{"compound": "ZnGa2SnO6 (zinc gallium tin oxide)", "space_group": "R3", "system": "zinc diffusing interstitially, ion charge: 2, path: the easiest", "method": "ML-r2SCAN on a learned potential's paths", "migration barrier [eV]": 1.31}